NaYSe2 [R-3m]
functional: ML-r2SCAN and r2SCAN+rVV10
low-frequency dielectric constant: 12.5

La2GeO4Se [P42nm]
functional: ML-DFT (r2SCAN)
low-frequency dielectric constant: 19.5

PdC12N4H8Se2Cl2 [P-1]
functional: ML-r2SCAN+rVV10 and HSE06
low-frequency dielectric constant: 4.57

MgBeS2 [Cm]
functional: ML-r2SCAN and r2SCAN+rVV10
low-frequency dielectric constant: 7.0